# Approximate values from a learned model for materials that may not exist

ML-DFT (r2SCAN) gives CaLaAgTe3 in Fmmm an E_g (r2SCAN, no SOC) of 1.10 eV.
ML-DFT (r2SCAN) gives BaAu3Zn2 in C2/m a second-order elastic constant C12 of 55 GPa.
ML-DFT (r2SCAN) predicts that CuSbAuZn in Amm2 has a reflectance at 633 nm of 63.6 %.
ML-r²SCAN shifted to the HSE06 gap gives BeCdS2 in R3m a 589 nm birefringence of 0.085.
ML-r²SCAN+rVV10 shifted to the HSE06 gap gives V2Ba3Se8 in R-3m a long-wavelength Δn of 0.108.
ML-DFT (r2SCAN) predicts that SnNi2Zr in Cmcm has a P-wave velocity V_P of 5.06 km/s.
ML-r²SCAN with spin–orbit coupling gives KBrH2MoO3 in Pbcm a conduction band spin-splitting energy of 0.0 meV.
ML-DFT (r2SCAN) gives CoPt8Si2 in P63mc an average volume per atom of 14.9 A^3/atom.